Estimates for ideal, clean interfaces

| Compound | Method | Remark | Work of separation W_sep [J/m2] |
|---|---|---|---|
| Pm-3m Sc3InN(100) on Im-3m Ta(110) | surrogate r²SCAN+rVV10 | - | 3.11 |
| Pnma PdGe(101) on an I4/mcm W2B(101) substrate | surrogate r²SCAN+rVV10 | - | 3.67 |
| P6/mmm ThIr5(11-21) on Pm-3m NiAl(110) | surrogate r²SCAN+rVV10 | - | 3.88 |
| Fm-3m YP(100) on a Fm-3m Th(111) substrate | surrogate r²SCAN+rVV10 | - | 1.6 |
| Cmcm V2B3(111) on a F-43m NiMnSb(111) substrate | surrogate r²SCAN+rVV10 | - | 3.66 |
| Pm-3m ZrRh3(100) on a P42/mnm RuO2(110) substrate | surrogate r²SCAN+rVV10 | - | 3.58 |
| Pm-3m Ti3InN(100) on a Pm-3n Mo3Ga(110) substrate | surrogate r²SCAN+rVV10 | - | 4 |
| P6/mmm YCo5(10-10) on a Fm-3m TiC(100) substrate | surrogate r²SCAN+rVV10 | - | 3.18 |
| CuAu(101) on YSi(111) (CrB structure) | surrogate r²SCAN+rVV10 | this method has passed no lab check, and failed one on pairs that react | 2.21 |
| P-3m1 PtSe2(0001) on a P-6m2 WC(11-20) substrate | surrogate r²SCAN+rVV10 | - | 1.38 |
| Pm-3m LaCd(110) on a Fd-3m LaRh2(100) substrate | surrogate r²SCAN+rVV10 | - | 2.82 |
| I4/mcm Hf2Si(211) on P63/mmc Mo2GaC(10-12) | surrogate r²SCAN+rVV10 | - | 3.58 |